# Estimates from a network trained on simulations for materials that may not exist

Calculations on a (0 1 0)-oriented surface of MnSr2O3 [Fddd, no. 70] with ML-r2SCAN yield a VBM depth below vacuum of 2.7 eV.